Estimated by a model fitted to DFT

{"compound": "PbTe(110) with an In2Si2O7(010) overlayer", "method": "ML-predicted r²SCAN+rVV10", "ideal work of separation (W_sep) [J m-2]": 1.14}
{"compound": "Hf3AlN(010) with a Mo(110) overlayer", "method": "ML-predicted r²SCAN+rVV10", "ideal work of separation (W_sep) [J m-2]": 4.93}